Estimates, from a fitted model

Columns: ML-estimated fundamental gap [electron volts]; ML-estimated formation energy [eV/atom]; ML-estimated temperature of fusion [K]
Cs₂RbBiS₆ = 1.77 -0.85 849
HoRe₃O₁₂ = 3.68 -2.06 1045
Na₀.₂₆K₀.₇₄AsSe₂ = 1.93 -0.65 698
Na₆BiSb₀.₈₅Te₀.₁₅ = 0.56 -0.52 1061
ZnSb₂Mo₀.₈₅W₀.₁₅O₇ = 3.24 -1.73 1031
Ba8Ca6Sr2Tl7Cu12O39 (I4/mmm) = 1.41 -1.84 1535
NaGeSb = 0.57 -0.25 808
Gd₀.₉₄Tb₀.₀₆H₂BrO₅ (P2₁, #4) = 4.94 -1.44 870